Neural-network predictions (not first-principles results):

Calculations on Bi2GeS5 (R-3m) with ML-r2SCAN+rVV10 yield a plasma frequency of 0.87 eV.
With ML-r2SCAN with HSE06 band edges, we obtain for Nb3Ge in contact with InGaAs2 (110) (remark: this method failed a lab check) an electron barrier of -0.09 eV.
With ML-r²SCAN, we obtain for the Au–In antisite pair in CaAuIn (Pnma) (charge: 0) an energy to exchange two nearby atoms of 0.69 eV.
Calculations on crystalline Au3Mo/amorphous Al2O3 with ML-r²SCAN (remark: a learned potential made the glass) yield a unrelaxed work of separation of 1.06 J/m².
With ML-r2SCAN+rVV10, we obtain for Hf2Si (101) on AlGaN2 (010) [wurtzite (10-10)] (remark: this method failed a lab check) a work of separation of 2.78 J/m².
With ML-r²SCAN, we obtain for BaAs2O6 (P-31m) a static dielectric constant of 10.2.
Calculations on an Ag (001)/BaWO4 (001) stack with ML-r2SCAN+rVV10 with HSE06 band edges yield an electron barrier of 1.94 eV.
Calculations on WSe2 (0001) on SrO2 (001) with ML-r2SCAN+rVV10 (remark: this method failed a lab check) yield a work of separation of 0.36 J/m².
With ML-r2SCAN+rVV10, we obtain for amorphous niobium zirconium oxynitride (Zr/(Nb+Zr) = 0.1, N/(N+O) = 0.5) (remark: a learned potential made the glass) a Young's modulus of 130 GPa.
With ML-r2SCAN+U, we obtain for K4V6N5O5 (P-1) a shear modulus of 36.7 GPa.
Calculations on Y2Al6ZnCuSi2 (Cmcm) with ML-r²SCAN yield a predicted band gap of 0.00 eV.
Calculations on Hf17Sc3Ga3Si2O47 (P3) with ML-PBE0 yield a static dielectric constant of 22.6.